Estimated by a model fitted to DFT

formula; functional; remark; result
tetragonal AgGaSe2(101) grown on cubic ZnTe(110); estimated r2SCAN+rVV10; -; separation work 0.28 J/m2
Fd-3m La2Hf2O7(110) on Pnma NaMgF3(001); estimated r2SCAN+rVV10; -; separation work 0.83 J/m2
Na(110)–ZrSiO4(101) (zircon type) interface; estimated r2SCAN+rVV10; this method failed a lab check: a work of adhesion's change between two substrates; ideal work of separation (W_sep) 1.04 J/m2
cubic ZrO2(110) grown on orthorhombic CdP2(110); estimated r2SCAN+rVV10; -; separation work 1.02 J/m2
cubic HoAs(100) grown on hexagonal Pt2Si3(10-10); estimated r2SCAN+rVV10; -; separation work 1.54 J/m2
cubic TiRe(100) grown on orthorhombic W2C(101); estimated r2SCAN+rVV10; -; separation work 6.76 J/m2
tetragonal Mo2N(001) grown on tetragonal Ta2Se(001); estimated r2SCAN+rVV10; -; separation work 1.13 J/m2
cubic TaIr3(100) grown on cubic InAs(100); estimated r2SCAN+rVV10; this method failed a lab check: work of separation; separation work 3.32 J/m2
tetragonal In(110) grown on tetragonal HgCdTe2(001) [zincblende (100)]; estimated r2SCAN+rVV10; this method failed a lab check: work of separation; separation work 0.46 J/m2
cubic Nb(110) grown on orthorhombic Ta3N5(001); estimated r2SCAN+rVV10; this method failed a lab check: work of separation; separation work 3.67 J/m2
cubic Ni(100) grown on tetragonal W2B(211); estimated r2SCAN+rVV10; -; separation work 5 J/m2
W(110) [Im-3m] grown on hexagonal MoN(10-10); estimated r2SCAN+rVV10; -; separation work 4.77 J/m2
P-62m TaN(10-10) on P-3m1 Mg3Nb6O11(0001); estimated r2SCAN+rVV10; this method failed a lab check: work of separation; separation work 2.83 J/m2
Pm-3m MgAg(100) on Fm-3m PtSn2(111); estimated r2SCAN+rVV10; -; separation work 1.47 J/m2
hexagonal Ta5N6(0001) grown on cubic ZrMo2(111); estimated r2SCAN+rVV10; -; separation work 4.8 J/m2
tetragonal Hf2Ge(112) grown on rhombohedral TlBiTe2(0001); estimated r2SCAN+rVV10; this method failed a lab check: work of separation; separation work 1.44 J/m2
cubic Ag(100) grown on tetragonal XeF2(101); estimated r2SCAN+rVV10; this method failed a lab check: work of separation; separation work 1.89 J/m2
cubic ScPd3(110) grown on rhombohedral SrCN2(11-20); estimated r2SCAN+rVV10; this method failed a lab check: work of separation; separation work 1.18 J/m2
hexagonal WN(10-10) grown on monoclinic Sr2Ru3O10(10-1); estimated r2SCAN+rVV10; -; separation work 1.94 J/m2
cubic Fe4N(100) grown on orthorhombic YGe(001); estimated r2SCAN+rVV10; -; separation work 2.77 J/m2
Fm-3m SrO(100) on P42/mnm GeO2(100); estimated r2SCAN+rVV10; -; separation work 0.61 J/m2
hexagonal LaGa2(0001) grown on rhombohedral Sb2Te3(0001); estimated r2SCAN+rVV10; this method failed a lab check: work of separation; separation work 2.01 J/m2
monoclinic Co2Al9(101) grown on trigonal Ta2C(0001); estimated r2SCAN+rVV10; -; separation work 4.5 J/m2
cubic AgI(100) grown on cubic PbS(100); estimated r2SCAN+rVV10; -; separation work 0.38 J/m2
I41/amd Sn(110) on P6222 NbSi2(0001); estimated r2SCAN+rVV10; -; separation work 1.97 J/m2
cubic SrHg(100) grown on hexagonal VP(10-10); estimated r2SCAN+rVV10; -; separation work 1.68 J/m2
cubic La(100) grown on trigonal Ta2C(0001); estimated r2SCAN+rVV10; -; separation work 2.89 J/m2
TaN(10-10) [P-6m2] grown on cubic Co2FeAl(111); estimated r2SCAN+rVV10; -; separation work 2.7 J/m2
P-3m1 Ag2BaS2(10-11) on Ima2 Sr2In2O5(100); estimated r2SCAN+rVV10; -; separation work 0.93 J/m2
cubic TbHg(111) grown on hexagonal YCu5(11-21); estimated r2SCAN+rVV10; -; separation work 2.6 J/m2
orthorhombic KCuO2(110) grown on cubic GaN(111)A; estimated r2SCAN+rVV10; -; separation work 1.42 J/m2
cubic ZrC(100) grown on tetragonal MoSi2(101); estimated r2SCAN+rVV10; -; separation work 2.57 J/m2